Rough figures, taken from calculations and perturbed at random

- bixbyite Y2O3, nearest-neighbour configuration of Ge substituting for Y and a vacancy on the Y sublattice: approximate HSE06 (remark: the host may rearrange around Ge_Y–v_Y(0)) binding energy (positive if they attract) (between neutral defects) 3.26 eV
- wurtzite BeO, vacant Be site: approximate HSE06 thermodynamic charge transition level (0/-1) from the valence band 2.02 eV
- zinc-blende AlAs, nearest-neighbour pair of Si at a site normally held by Al and interstitial H: approximate HSE06 charge-conserving binding energy for Si_Al(+1) + H_i(-1) → Si_Al–H_i(0) 1.14 eV
- hexagonal La2O3 (P-3m1), Ge on La's site next to Si on La's site: approximate HSE06 defect-pair binding energy for Ge_La(-1) + Si_La(+1) → Ge_La–Si_La(0) 0.52 eV